Surrogate-model predictions for known or invented materials:

When Li₃NpS₆V₂ (space group C2/m) is calculated with ML-GW (G0W0 from r²SCAN), the estimated band-gap energy is 0.88 eV. When Se₇WZr₂ (space group P1) is calculated with ML-r²SCAN+rVV10, the estimated band-gap energy is 0.00 eV. When Bi₂CaO₆Pt (space group R3) is calculated with ML-DFT (r2SCAN), the m_e* is 0.91 m₀. We ran ML-r²SCAN+rVV10 with HSE06 band edges on 1L-SnSe₂ supported on HfN(100) (remark: this method failed a lab check) and found that its n-type Schottky barrier height is 0.00 eV. We ran ML-r²SCAN+rVV10 on the cubic TiN(100)/cubic LaMg(111) interface (remark: this method failed a lab check) and found that its interfacial work of separation is 1.64 J/m². When Sn(100) on Y2O3(110) (bixbyite structure) is calculated with ML-r²SCAN+rVV10 (remark: this method failed a lab check), the interfacial work of separation is 0.84 J/m². We ran ML-DFT (r2SCAN) on Ti₆VZr (space group P4/mmm) and found that its ΔE_f is 0.08 eV/atom. We ran ML-DFT (r2SCAN) on MgCoSb (space group P4/nmm) and found that its bulk modulus B is 77 GPa. When the (001) surface of As₄Si₂Sr₃ (space group C2/c) (from the bulk band edges) is calculated with ML-r²SCAN+rVV10, the ionization potential is 4.22 eV. We ran ML-DFT (r2SCAN) on Rb18Li5Cd3Ge10 (space group C2/m) and found that its estimated band-gap energy is 0.00 eV. We ran ML-DFT (r2SCAN) on IrLiO₇₂V₁₆Zn₃₀ (space group P3) and found that its estimated band-gap energy is 1.13 eV. When Al0.3125Ga0.6875As0.0625P0.9375/InP on GaP(001) is calculated with ML-HSE06+SOC (remark: this method failed a lab check), the CBM of InP relative to Al₀.₃₁₂₅Ga₀.₆₈₇₅As₀.₀₆₂₅P₀.₉₃₇₅ is -0.37 eV. We ran ML-DFT (r2SCAN) on the (112) surface of FeRhMo2 (space group I4/mmm) and found that its surface formation energy is 2.57 J/m². When amorphous Ge16Ga44Hf40 is calculated with ML-r²SCAN+rVV10 (remark: a learned potential made the glass), the ρ is 10.25 g/cm³. When the orthorhombic CaAg(001)/rhombohedral Al₂O₃(011̄2) interface is calculated with ML-r²SCAN+rVV10 with HSE06 band edges (remark: this method failed a lab check), the n-type Schottky barrier height is 3.09 eV. When the (112̄0) surface of AlCd₂SbSe₂ (space group R3m) is calculated with ML-r²SCAN+rVV10, the surface formation energy is 0.51 J/m². When Cr₄Ga₅KO₂₀Se₂ (space group P3̄) (calculated at 300 K) is calculated with ML-r²SCAN+U, the κ_lat without phonon-isotope scattering is 5.9 W m⁻¹ K⁻¹. We ran ML-DFT (r2SCAN) on Ba2HfS5 (space group P-1) and found that its estimated band-gap energy is 1.45 eV. When the (123) surface of FeRu₆Ta₅ (space group Immm) is calculated with ML-BEEF-vdW, on RPBE's structures, the adsorption energy ΔE_H calculated with the BEEF-vdW functional is -0.76 eV. When the AlN(101̄0)/PdGa interface is calculated with ML-DFT (r2SCAN), the interface energy E_int is 2.13 J/m². When the (011) surface of Mg5NiAu6 (space group Immm) is calculated with ML-DFT (r2SCAN), the work function φ is 4.11 eV. When the AlGeTe homobilayer is calculated with ML-r²SCAN+rVV10 (remark: this method failed a lab check), the work of adhesion is 0.241 J/m². When the (100) surface of chalcopyrite MgP₂Sn is calculated with ML-r²SCAN+rVV10, the surface formation energy is 1.00 J/m². When Zn on Ga's site in BaGa(BO3)F2 (space group P63/m) is calculated with ML-hybrid DFT (HSE06) (remark: further charges may be stable), the acceptor level (0/-) above E_v is 1.18 eV. When amorphous Al47Si30Zr12Hf11 oxide is calculated with ML-r²SCAN+rVV10 (remark: a learned potential made the glass), the ρ is 3.95 g/cm³. We ran ML-DFT (r2SCAN) on the (001) surface of Ca₂O₄Si (space group Pbcm) (from the bulk band edges) and found that its ionization potential is 5.31 eV. When BeCs₂F₄ (space group Pnma) is calculated with ML-DFT (r2SCAN), the static ε_r is 6.7. We ran ML-r²SCAN+rVV10 with HSE06 band edges on CaF₂(110) covered by Pt(001) and found that its n-type Schottky barrier height is 5.38 eV. When a neutral vacant N site in BaMg₂N₄W (space group I4̄2m) (N-rich) is calculated with ML-DFT (r2SCAN), the formation energy is 3.70 eV. When Al0.25Ga0.75As/Zn0.0625Mg0.9375S on GaAs(001) is calculated with ML-HSE06+SOC (remark: this method failed a lab check), the VBM of Al₀.₂₅Ga₀.₇₅As relative to Zn₀.₀₆₂₅Mg₀.₉₃₇₅S is 2.37 eV. When the (101̄1) surface of Au₈N₁₆Ni₇Ru (space group R3̄m) is calculated with ML-DFT (r2SCAN), the work function φ is 5.34 eV. We ran ML-r²SCAN+rVV10 on C₁₅H₁₀O₆Zn (space group P2/c) and found that its ΔE_f is -0.41 eV/atom.